Neural-network predictions for possibly hypothetical materials (not calculations)

Cr3Mg2CoO6 in R-3c was studied in ML-r2SCAN with spin–orbit coupling, where its SOC-corrected r2SCAN band gap equals 1.13 eV.
NbCdO$_{2}$N in P2$_{1}$/c was studied in ML-r2SCAN with spin–orbit coupling, where its SOC-corrected r2SCAN band gap equals 2.17 eV.
Within ML-r2SCAN with spin–orbit coupling, Cu$_{5}$TlB$_{3}$O$_{9}$F$_{3}$ in Pnma is found to have a SOC-corrected r2SCAN band gap of 1.14 eV.
Within ML-r2SCAN with spin–orbit coupling, Tl2LiAu3I8 in C2/c is found to have a SOC-corrected r2SCAN band gap of 1.35 eV.
Within ML-r2SCAN with spin–orbit coupling, NaZn(OH)3·3H2O in P-1 is found to have a SOC-corrected r2SCAN band gap of 4.30 eV.
Within ML-r2SCAN with spin–orbit coupling, BiGeSe4 in P2/c is found to have a SOC-corrected r2SCAN band gap of 0.77 eV.
Within ML-r2SCAN with spin–orbit coupling, VK$_{3}$O$_{3}$Se in R3c is found to have a SOC-corrected r2SCAN band gap of 3.20 eV.
C$_{16}$H$_{15}$FN$_{2}$Mo in C2/c was studied in ML-r2SCAN with spin–orbit coupling, where its SOC-corrected r2SCAN band gap equals 1.76 eV.
Within ML-r2SCAN with spin–orbit coupling, AgYCaCl$_{6}$ in P$\bar{3}$1c is found to have a SOC-corrected r2SCAN band gap of 3.99 eV.
As$_{4}$N$_{3}$Cl$_{11}$ in R3 was studied in ML-r2SCAN with spin–orbit coupling, where its SOC-corrected r2SCAN band gap equals 2.91 eV.
Li3Tl5I8 in R-3m was studied in ML-r2SCAN with spin–orbit coupling, where its SOC-corrected r2SCAN band gap equals 2.04 eV.
Within ML-r2SCAN with spin–orbit coupling, Al$_{6}$Rb$_{4}$P$_{4}$Se$_{17}$ in Pa$\bar{3}$ is found to have a SOC-corrected r2SCAN band gap of 2.40 eV.
ZrSrSi$_{3}$O$_{9}$ in P$\bar{6}$c2 was studied in ML-r2SCAN with spin–orbit coupling, where its SOC-corrected r2SCAN band gap equals 5.36 eV.
SrFrAsS$_{4}$ in P2$_{1}$/m was studied in ML-r2SCAN with spin–orbit coupling, where its SOC-corrected r2SCAN band gap equals 2.31 eV.
GeBi3PO9 in I4/mmm was studied in ML-r2SCAN with spin–orbit coupling, where its SOC-corrected r2SCAN band gap equals 2.13 eV.
ScNa₃P₂S₈ in P2₁2₁2₁ was studied in ML-r2SCAN with spin–orbit coupling, where its SOC-corrected r2SCAN band gap equals 2.41 eV.
Sc$_{2}$GaCs$_{3}$O$_{7}$ in C2/c was studied in ML-r2SCAN with spin–orbit coupling, where its SOC-corrected r2SCAN band gap equals 3.72 eV.
Within ML-r2SCAN with spin–orbit coupling, RhVO4 in I41/amd is found to have a SOC-corrected r2SCAN band gap of 0.81 eV.
Within ML-r2SCAN with spin–orbit coupling, ordered Sr$_{0.25}$Ba$_{0.75}$O in Pmmm is found to have a SOC-corrected r2SCAN band gap of 2.45 eV.
AlHg$_{2}$NaS$_{4}$ in I$\bar{4}$ was studied in ML-r2SCAN with spin–orbit coupling, where its SOC-corrected r2SCAN band gap equals 1.61 eV.
Within ML-r2SCAN with spin–orbit coupling, chromyl fluoride in Cmcm is found to have a SOC-corrected r2SCAN band gap of 2.57 eV.
Within ML-r2SCAN with spin–orbit coupling, NaKS in Fm$\bar{3}$m is found to have a SOC-corrected r2SCAN band gap of 3.16 eV.
RbN$_{2}$F$_{7}$ in P2$_{1}$/c was studied in ML-r2SCAN with spin–orbit coupling, where its SOC-corrected r2SCAN band gap equals 5.10 eV.
Tl$_{5}$Na$_{3}$Br$_{8}$ in R$\bar{3}$m was studied in ML-r2SCAN with spin–orbit coupling, where its SOC-corrected r2SCAN band gap equals 2.19 eV.
Within ML-r2SCAN with spin–orbit coupling, Mg$_{5}$SrTe$_{6}$ in C2/m is found to have a SOC-corrected r2SCAN band gap of 1.60 eV.
beryllium titanate in R$\bar{3}$c was studied in ML-r2SCAN with spin–orbit coupling, where its SOC-corrected r2SCAN band gap equals 2.85 eV.
ZrLi$_{8}$Sb$_{4}$ in Fd$\bar{3}$m was studied in ML-r2SCAN with spin–orbit coupling, where its SOC-corrected r2SCAN band gap equals 0.97 eV.
silver thioarsenate in Pmn2$_{1}$ was studied in ML-r2SCAN with spin–orbit coupling, where its SOC-corrected r2SCAN band gap equals 0.85 eV.
Within ML-r2SCAN with spin–orbit coupling, Mn$_{12}$H$_{26}$Br$_{2}$CaN$_{6}$O$_{8}$ in P$\bar{1}$ is found to have a SOC-corrected r2SCAN band gap of 1.90 eV.
Within ML-r2SCAN with spin–orbit coupling, CuSr$_{2}$Li$_{7}$N$_{4}$ in Imm2 is found to have a SOC-corrected r2SCAN band gap of 0.65 eV.
ZrZn$_{2}$O$_{4}$ in P4$_{1}$22 was studied in ML-r2SCAN with spin–orbit coupling, where its SOC-corrected r2SCAN band gap equals 3.27 eV.
Within ML-r2SCAN with spin–orbit coupling, AlKTe$_{2}$ in R$\bar{3}$m is found to have a SOC-corrected r2SCAN band gap of 1.02 eV.